Estimates, from a fitted model

ML-estimated lattice thermal conductivity [W/(m K)]:
Cu2Te2Pt is 2.1
In2O4Ru5 is 7.5
SrIn2Ag2Te5 is 0.44
YbRh1.95Fe0.05Si2 is 8
Y2Ni7Sb3 is 3.1
GdZn2Sb2 is 2.4
Ca4.95Ba0.05In2Sb6 is 1.0
Li0.2GaCu0.8Te2 is 3.6
Cu2HgSnO4 is 3.3
Rb2GeZnTe4 (I-42m) is 0.60
HoSiPd is 3.8
Pb0.46Sn0.54S is 0.70
TaFe2Ge is 9
CsMgSb is 1.8
Eu2MnSb2 is 1.4
orthorhombic Tb5(GeSb)2 (No. 64) is 2.1